Crystal, Space group, Functional, Interband ε2 (0.5 eV)
rhombohedral Zr4C2S, R-3m, ML-DFT (r2SCAN), 47
Mg2Zr9Ni2Pd10, P4/mmm, ML-DFT (r2SCAN), 101
hexagonal BaSr2In6, P6/mmm, ML-DFT (r2SCAN), 22.3
monoclinic TaSc2C2, C2/c, ML-DFT (r2SCAN), 28.7
rhombohedral BaY4Ga2Al, R-3m, ML-DFT (r2SCAN), 29.1
hexagonal CaPtGa, P63/mmc, ML-DFT (r2SCAN), 37.7
orthorhombic Mn2Ru5Pd, Amm2, ML-DFT (r2SCAN), 141
Hf6YAl, Amm2, ML-DFT (r2SCAN), 69
orthorhombic Hf5Sb3, Pnma, ML-DFT (r2SCAN), 66
orthorhombic Nb4SnC2, Cmce, ML-DFT (r2SCAN), 68
tetragonal LaLu2, I41/amd, ML-DFT (r2SCAN), 61
Pt5GeSb, P4/mmm, ML-DFT (r2SCAN), 33.9
monoclinic SrSbAs6Pd8, Pm, ML-DFT (r2SCAN), 88
tetragonal Mg3CuPd2, P4/mmm, ML-DFT (r2SCAN), 74
tetragonal Zn12Ga4CoNi3Au4, P-42m, ML-DFT (r2SCAN), 96
trigonal Ti3Pt4Ta2, P-3m1, ML-DFT (r2SCAN), 88
hexagonal MgFe3Ir2, P-62c, ML-DFT (r2SCAN), 60
monoclinic Co2GePd6Pt2Au8, Cm, ML-DFT (r2SCAN), 90
tetragonal Ba2Ir3ZnSn4, P-4m2, ML-DFT (r2SCAN), 72
tetragonal Ca4La2SmCu3H2, P4mm, ML-DFT (r2SCAN), 69
tetragonal Y6ThIr6, I4mm, ML-DFT (r2SCAN), 74
tetragonal CaNiB5Rh2C, I4/mmm, ML-DFT (r2SCAN), 37.3
trigonal BaGe2Sb2, P3m1, ML-r2SCAN+rVV10, 3.25
SmV2Si2, I4/mmm, ML-DFT (r2SCAN), 28.3